- Cd31Te31Pd2 in I-43m, cubic: ML-G0W0 with spin-orbit coupling predicted bandgap 1.0 eV
- interface of HgxZn1−xTe (x = 0.5625) with CdS0.25Se0.625Te0.125 grown on Zn0.125Cd0.875Se(001): ML-HSE06 + SOC (remark: this method failed a lab check) valence band step from CdS0.25Se0.625Te0.125 to Hg0.5625Zn0.4375Te 1.0 eV
- CdRaPF in P-1, triclinic, temperature: 300: ML-r²SCAN isotope-pure κph at T = 300 K, averaged over directions (BTE, r2SCAN) 2.4 W/mK
- Ga3Nb12SbO36 in Cm, (11-1) surface, from the bulk band edges: ML-r²SCAN valence band maximum below the vacuum level 7.2 eV
- Zr5Ni4B4Pb2 in R-3m: ML-r²SCAN plasma energy ħω_p 2.7 eV
- P63/mmc Li3As(0001) on Pm-3m BaSnO3(110): ML-r2SCAN+rVV10 with HSE06 band edges valence band step from BaSnO3 to Li3As 2.9 eV
- interface of GaAs1−xPx (x = 0.0625) with GaAs1−xPx (x = 0.1875) grown on Si0.25Ge0.75(001): ML-HSE06 + SOC (remark: this method failed a lab check) conduction band step from GaAs0.9375P0.0625 to GaAs0.8125P0.1875 0.1 eV
- Hf3Si3Ni2B5Mo3 in P1: ML-r²SCAN predicted bandgap 0.0 eV
- Nb4SiC2 in Cmcm, (130) surface: ML-RPBE DFT-RPBE adsorption energy E_ads of H -1.1 eV
- Co (0001) coating on KCl (001): ML-r2SCAN+rVV10 with HSE06 band edges n-type Schottky barrier 2.8 eV
- Os3Bi10SrRb12O27 in P2_1/c, monoclinic: ML-r²SCAN predicted bandgap 0.5 eV
- In3U in Pm-3m, cubic: ML-r²SCAN shear modulus G 41 GPa